Calculated results with some random noise added

## GaAs, Ga-vacancy-assisted migration of Ga-site Be, -4 charge state
approximate DFT (r2SCAN) results
remark: The guest and the vacancy have formal charges of one sign, so they may repel, and be kept together only by the definition
migration barrier (in all three dimensions): 1.76 eV

## hexagonal La2O3, interstitial Ta diffusion, +2 charge state, unpaired electrons: 3
approximate DFT (r2SCAN) results
migration barrier (within the (0 0 1) plane): 2.43 eV

## 4H-SiC, Si-vacancy-assisted migration of Si-site Bi, +1 charge state, unpaired electrons: 2
approximate DFT (r2SCAN) results
migration barrier (within the (0 0 1) plane): 6.45 eV

## rutile GeO2, O-vacancy-assisted migration of O-site Cl, +1 charge state
approximate DFT (r2SCAN) results
migration barrier (in all three dimensions): 4.41 eV

## Ge (Fd-3m), Ti migration by the interstitial mechanism, diamond-cubic, charge +1, unpaired electrons: 3
approximate DFT (r2SCAN) results
migration barrier (in all three dimensions): 1.5 eV

## MoS2 (P63/mmc), Ge migration by the interstitial mechanism, bulk 2H, charge 0
approximate hybrid DFT (HSE06) results
remark: r2SCAN's barrier changed by -0.16 eV from the smaller supercell to the larger, so it may not be converged in the cell's size
migration barrier (within the (0 0 1) plane): 0.42 eV

## bulk 2H-WS2, interstitial Ti diffusion, +1 charge state, unpaired electrons: 3
approximate DFT (r2SCAN) results
migration barrier (within the (0 0 1) plane): 0.69 eV

## tetragonal SrTiO3, interstitial Ca diffusion, +2 charge state
approximate DFT (r2SCAN) results
migration barrier (in all three dimensions): 1.43 eV

## rutile TiO2, interstitial N diffusion, +3 charge state
approximate DFT (r2SCAN) results
migration barrier (in all three dimensions): 0.53 eV

## orthorhombic NiSi, Si-vacancy-assisted migration of Si-site Ge
approximate DFT (r2SCAN) results
migration barrier (along [0 1 0]): 1.56 eV

## AlN (P63mc), As migration by the interstitial mechanism, wurtzite, charge -1
approximate DFT (r2SCAN) results
migration barrier (in all three dimensions): 2.09 eV

## β-Ga2O3, interstitial Ta diffusion, +3 charge state
approximate DFT (r2SCAN) results
remark: In r2SCAN a form with the displaced host atom further from the guest, or the host further rearranged, lies up to 0.5 eV below the lowest compact form
migration barrier (along [0 0 1]): 1.55 eV

## fluorite-type CaF2, interstitial Pd diffusion, +2 charge state, unpaired electrons: 2
approximate DFT (r2SCAN) results
remark: r2SCAN's barrier changed by -0.37 eV from the smaller supercell to the larger, so it may not be converged in the cell's size
migration barrier (in all three dimensions): 2.49 eV

## orthorhombic YF3, interstitial B diffusion, +3 charge state
approximate hybrid DFT (HSE06) results
migration barrier (along [0 1 0]): 1.02 eV

## monoclinic ZrO2, Zr-vacancy-assisted migration of Zr-site Y, -5 charge state
approximate hybrid DFT (HSE06) results
remark: The guest and the vacancy have formal charges of one sign, so they may repel, and be kept together only by the definition
migration barrier (along [0 0 1]): 2.66 eV

## zircon-type HfSiO4, O-vacancy-assisted migration of O-site S, neutral
approximate hybrid DFT (HSE06) results
remark: At the highest saddle the closed shell isn't the lowest electronic state
migration barrier (in all three dimensions): 4.37 eV

## zircon-type ZrSiO4, interstitial C diffusion, +4 charge state
approximate DFT (r2SCAN) results
migration barrier (along [0 0 1]): 2.14 eV

## rhombohedral LaAlO3, O-vacancy-assisted migration of O-site Cl, +3 charge state
approximate DFT (r2SCAN) results
remark: The guest and the vacancy have formal charges of one sign, so they may repel, and be kept together only by the definition
migration barrier (in all three dimensions): 1.09 eV

## monoclinic HfO2, interstitial S diffusion, +2 charge state
approximate DFT (r2SCAN) results
migration barrier (within the (1 0 0) plane): 2.59 eV

## wurtzite BeO, interstitial Si diffusion, +4 charge state
approximate hybrid DFT (HSE06) results
remark: In r2SCAN another form that isn't compact lies up to 0.5 eV below the one that the barrier counts from
migration barrier (within the (0 0 1) plane): 2.51 eV

## cuprite Cu2O, interstitial Ge diffusion, neutral
approximate hybrid DFT (HSE06) results
remark: The lowest form's or the saddle's largest moves, in the smaller cell and then in HSE06, add up to over 0.8 Å, so HSE06's value is less sure
migration barrier (in all three dimensions): 0.53 eV

## Ag (Fm-3m), C migration by the interstitial mechanism, fcc
approximate DFT (r2SCAN) results
migration barrier (in all three dimensions): 0.65 eV

## ordered zincblende InGaAs2, interstitial Fe diffusion, +2 charge state, unpaired electrons: 4
approximate DFT (r2SCAN) results
remark: The search reached its limit of time before it had tried every likely hop, so a lower path is likelier than usual
migration barrier (within the (0 0 1) plane): 0.03 eV

## ZnO, interstitial As diffusion, +3 charge state
approximate hybrid DFT (HSE06) results
remark: In r2SCAN a form with the displaced host atom further from the guest, or the host further rearranged, lies up to 0.4 eV below the lowest compact form
migration barrier (within the (0 0 1) plane): 1.08 eV

## bixbyite In2O3, interstitial Au diffusion, +1 charge state
approximate hybrid DFT (HSE06) results
migration barrier (in all three dimensions): 1.04 eV

## bixbyite Sc2O3, Sc-vacancy-assisted migration of Sc-site Sn, -2 charge state
approximate DFT (r2SCAN) results
migration barrier (in all three dimensions): 2.96 eV

## zincblende ZnS, Zn-vacancy-assisted migration of Zn-site Ni, -2 charge state, unpaired electrons: 2
approximate hybrid DFT (HSE06) results
migration barrier (in all three dimensions): 1.54 eV

## Si (Fd-3m), F migration by the interstitial mechanism, diamond-cubic, charge +1
approximate hybrid DFT (HSE06) results
remark: At the lowest form or the saddle a carrier is only weakly bound, and spreads over much of the supercell
migration barrier (in all three dimensions): 1.92 eV

## CdTe, interstitial Br diffusion, -1 charge state
approximate DFT (r2SCAN) results
migration barrier (in all three dimensions): 0.47 eV

## GaP, interstitial B diffusion, -1 charge state
approximate DFT (r2SCAN) results
migration barrier (in all three dimensions): 0.69 eV